Estimated by a model fitted to DFT

Crystal & Space group & Case & Method & Result \\
\hline
zincite (ZnO) & - & nitrogen–copper defect pair (N_O–Cu_i) & estimated HSE & binding energy Eb for N_O⁻ + Cu_i⁺ ⇌ (N_O–Cu_i)⁰ (positive means attraction) 0.97 eV \\
C-type Sc2O3 & - & copper–copper defect pair (Cu_i–Cu_i) & ML-estimated HSE & binding energy Eb for Cu_i⁻ + Cu_i⁺ ⇌ (Cu_i–Cu_i)⁰ (positive means attraction) 1.1 eV \\
β-Ga2O3 & C2/m & B on Ga's site next to Zn on Ga's site & ML-estimated HSE & binding energy Eb for B_Ga⁰ + Zn_Ga⁻ ⇌ (B_Ga–Zn_Ga)⁻ (positive means attraction) 0.17 eV \\
4H-SiC & - & aluminum–germanium defect pair (Al_Si–Ge_C) & ML-HSE & binding energy Eb for EF at the CBM (positive means attraction) -0.26 eV \\